| compound | symmetry | system | theory | remark | result |
|---|---|---|---|---|---|
| monoclinic CuSnTeO6 | C2/c | vacancy on the oxygen sublattice | ML-r²SCAN with HSE06 band edges | further charges may be stable | transition level above valence band (+1/0) 1.65 eV |
| KAlGe4Te10 | I-4 | - | an ML model of an optimally tuned hybrid with spin-orbit coupling | - | estimated band gap 1.84 eV |
| triclinic Ba-Ga-Sn compound Ba4GaSn(1 1 -1) slab | P-1 | - | ML-r²SCAN | - | surface energy 0.41 J/m² |
| ZrN(100)/CsS(010) contact | - | - | ML-r²SCAN+rVV10 with HSE06 band edges | this method failed a lab check | electron barrier 0.99 eV |
| cubic barium iridium antimonide (BaIr4Sb12) | Im-3 | (3 1 0) surface | ML-r²SCAN | - | adsorption energy of C by r2SCAN 3.39 eV |
| orthorhombic SiSe2 | Ibam | indium substituting for silicon | an ML model of the study of a defect (r²SCAN+rVV10, against HSE06's band edges, with one trapped carrier's self-interaction removed) | further charges may be stable | defect's formation energy in mid-gap, under the growth that favours it 0.65 eV |
| single-layer WSSe (Se side down) supported on RuAl(110) | - | - | ML-r²SCAN+rVV10 with HSE06 band edges | this method failed a lab check | electron barrier 1.00 eV |
| Sr0.5Pb0.5Zr0.25Hf0.75O3–LaYO3 heterointerface, coherently strained to (001)-oriented SrSnO3 | - | - | an ML model of a dielectric-dependent hybrid with spin–orbit coupling | this method failed a lab check | hole barrier from the first layer into the second 0.71 eV |